# A fitted model's guesses for materials that may not exist

ML-r²SCAN+rVV10 run on amorphous Zr53Hf32Si15 oxynitride with 45% N (remark: a learned potential made the glass) finished: density (d) = 6.70 g/cm^3
ML-r²SCAN+rVV10 with HSE06 band edges run on K2In6Te3S9 [P2/c, no. 13], point defect As_Te (remark: further charges may be stable) finished: charge-state transition level (0/-) referenced to the VBM = 0.58 eV